Surrogate-model predictions

When Al on Hf's site next to interstitial Co in HfO2 (space group Pca21) is calculated with ML-hybrid DFT (HSE06), the pair binding energy (positive means attraction) for neutral pair from neutral constituents is 4.22 eV.
When Ga on Si's site next to interstitial Cl in 4H-SiC (space group P63mc) is calculated with surrogate hybrid DFT (HSE06), the pair binding energy (positive means attraction) for Ga_Si[1-] + Cl_i[1+] ⇌ (Ga_Si-Cl_i)[0] is 0.83 eV.
We ran ML-estimated hybrid DFT (HSE06) on Cd on Ga's site next to Se on N's site in wurtzite GaN (space group P63mc) and found that its pair binding energy (positive means attraction) for Cd_Ga[0] + Se_N[1+] ⇌ (Cd_Ga-Se_N)[1+] is 0.24 eV.
When a complex of a Cl-for-N substitution and a Zn-for-Al substitution (Cl_N–Zn_Al) in wurtzite aluminum nitride (space group P63mc) is calculated with ML-estimated hybrid DFT (HSE06), the pair binding energy (positive means attraction) for Cl_N[2+] + Zn_Al[1-] ⇌ (Cl_N-Zn_Al)[1+] is 1.75 eV.
We ran ML-predicted hybrid DFT (HSE06) on La on Ga's site next to interstitial Cu in beta-Ga2O3 (space group C2/m) and found that its pair binding energy (positive means attraction) for La_Ga[0] + Cu_i[1-] ⇌ (La_Ga-Cu_i)[1-] is 0.42 eV.
We ran ML-hybrid DFT (HSE06) on interstitial H next to interstitial Mn in α-Al2O3 (space group R-3c) and found that its pair binding energy (positive means attraction) for Fermi energy at mid-gap is 0.21 eV.
We ran estimated hybrid DFT (HSE06) on S on Si's site next to interstitial Mn in diamond cubic Si (space group Fd-3m) and found that its pair binding energy (positive means attraction) for S_Si[1+] + Mn_i[1+] ⇌ (S_Si-Mn_i)[2+] is 0.78 eV.
We ran ML-estimated hybrid DFT (HSE06) on a complex of Cu at an interstitial site and H at an interstitial site (Cu_i–H_i) in α-quartz germanium oxide (space group P3121) and found that its pair binding energy (positive means attraction) for neutral pair from neutral constituents is 3.04 eV.
When a complex of substitutional P and H at an interstitial site (P_C–H_i) in diamond (carbon) is calculated with surrogate hybrid DFT (HSE06), the pair binding energy (positive means attraction) for neutral pair from neutral constituents is 2.38 eV.
We ran estimated hybrid DFT (HSE06) on a complex of a Cd-for-Si substitution and a Na-for-Si substitution (Cd_Si–Na_Si) in hafnium orthosilicate (HfSiO4) (space group I41/amd) and found that its pair binding energy (positive means attraction) for Fermi energy at the valence band edge is 0.21 eV.
When a complex of a C-for-Sn substitution and a Nb-for-Sn substitution (C_Sn–Nb_Sn) in rutile stannic oxide (space group P42/mnm) is calculated with estimated hybrid DFT (HSE06), the pair binding energy (positive means attraction) for C_Sn[0] + Nb_Sn[1+] ⇌ (C_Sn-Nb_Sn)[1+] is 0.52 eV.